# Learned estimates of DFT results for materials that may not exist

ML-HSE06 hybrid DFT predicts that La2O2Se (space group Immm) has a predicted bandgap of 3.61 eV.

ML-DD-r2SCANH with spin-orbit coupling predicts that monoclinic LaAgOPt (space group P2/m) has a predicted bandgap of 0.62 eV.

ML-HSE06 hybrid DFT predicts that orthorhombic MgAlF5·2H2O (space group Imma) has a predicted bandgap of 8.48 eV.

ML-GW (G0W0 from r2SCAN) gives rhombohedral barium thorium arsenide BaThAs2 (space group R-3m) a predicted bandgap of 0.86 eV.

ML-HSE06 hybrid DFT gives AlSb3PNO7 (space group Pnma) a predicted bandgap of 3.69 eV.

ML-HSE06+D3 gives rhombohedral aluminum bismuth telluride AlBiTe3 (space group R-3) a predicted bandgap of 1.16 eV.

ML-HSE06 hybrid DFT gives C11H14Ta2F6S (space group P21) a predicted bandgap of 3.89 eV.

ML-HSE06+D3 gives rhombohedral Al-Bi-Ta compound Al5BiTa4 (space group R3m) a predicted bandgap of 0.00 eV.

ML-HSE06 hybrid DFT predicts that Zn2BiSbAs2O2 (space group P21/c) has a predicted bandgap of 0.79 eV.

ML-HSE06 hybrid DFT gives tetragonal LaGdO2Cl2 (space group P4mm) a predicted bandgap of 5.94 eV.

ML-HSE06 hybrid DFT gives monoclinic MnCrGe4O10 (space group C2/m) a predicted bandgap of 2.87 eV.

ML-HSE06 hybrid DFT predicts that trigonal B3In2N5 (space group P3m1) has a predicted bandgap of 1.62 eV.

ML-HSE06 hybrid DFT predicts that Ac4Be3O9 (space group R3) has a predicted bandgap of 5.29 eV.

ML-HSE06 hybrid DFT predicts that triclinic C24H46Cl2P2Zr (space group P-1) has a predicted bandgap of 4.34 eV.

ML-HSE06 hybrid DFT predicts that monoclinic Ca6TeH19C7O4 (space group P2_1) has a predicted bandgap of 3.10 eV.

ML-HSE06 hybrid DFT predicts that trigonal strontium gold iridium oxide Sr7AuIr16O48 (space group P31m) has a predicted bandgap of 0.63 eV.

ML-HSE06 hybrid DFT predicts that monoclinic RbTiAsO4 (space group P2_1/m) has a predicted bandgap of 4.54 eV.

ML-HSE06 hybrid DFT predicts that monoclinic potassium protactinium sulfide K6PaS6 (space group Pc) has a predicted bandgap of 1.45 eV.

ML-HSE06 with spin-orbit coupling gives triclinic CsSr2Cu3MoS7 (space group P1) a predicted bandgap of 1.59 eV.

ML-HSE06 hybrid DFT predicts that Ca2LaTaN4 (space group Pmn21) has a predicted bandgap of 3.20 eV.

ML-HSE06 hybrid DFT gives orthorhombic Sr-In-Ga compound Sr4In3Ga (space group Pmm2) a predicted bandgap of 0.00 eV.

ML-HSE06 hybrid DFT predicts that rhombohedral MgTiO3 (magnesium titanate) (space group R-3) has a predicted bandgap of 5.33 eV.

ML-HSE06 hybrid DFT gives monoclinic CaN2Cl2 (space group C2/m) a predicted bandgap of 7.22 eV.

ML-HSE06 hybrid DFT predicts that Ac2O3 (space group I41/amd) has a predicted bandgap of 4.08 eV.